Estimates, from a fitted model

Near room temperature, the ML-estimated total thermal conductivity of Bi3Os is 1.4 W m⁻¹ K⁻¹.